Estimates, from a fitted model

Columns: ML-estimated atomic volume [Å³]; ML-estimated thermal conductivity [W/(cm K)]; ML-estimated formation enthalpy [eV/atom]
LiBrO2 is 14.90, 0.021, -0.84
AlSeI7 is 42.8, 0.0060, -0.35
CaGe2PbO6 is 13.65, 0.021, -2.13
BaRuP4O15 is 14.01, 0.025, -2.21
KAlAs1.96P0.04O7 is 13.20, 0.027, -2.09
BiAuCl4O [I-4] is 25.5, 0.0068, -0.71
LiCuPO4 is 10.32, 0.038, -2.15
Cu2Ta3.96Nb0.04O11 is 11.92, 0.032, -2.60
HgBaSO3F3 is 14.99, 0.008, -2.29
As4AuSe is 22.9, 0.018, -0.06
NdGaCu2 is 17.94, 0.17, -0.41
Rb2In2S5 is 28.4, 0.010, -1.02
ErPd4Si is 16.16, 0.19, -0.87
Na10Si2O9 is 12.96, 0.023, -2.28
RhTe3ONS2F6 is 18.83, 0.009, -1.22
Cs3Sc3As4O16 is 16.41, 0.022, -2.45
Ba2TmSbO6 is 14.69, 0.038, -3.07
KFe2HSe4O16 is 13.73, 0.026, -1.12
ScSi4Os3 is 14.36, 0.076, -0.61
Cs2Ti3O7 is 16.44, 0.017, -3.05
Ca2Ge3N is 19.89, 0.11, -0.61
Na2HgSe2(H2O)2 is 16.09, 0.010, -0.85
GeH9I2O4 is 14.34, 0.011, -0.84
MnV2S4N4F24 is 14.74, 0.011, -1.88